Estimates for ideal, clean interfaces

Fm-3m Ni(111) on Fm-3m LaP(100) / estimated r2SCAN+rVV10 (remark: this method failed a lab check: work of separation) / W_sep 2.5 J/m^2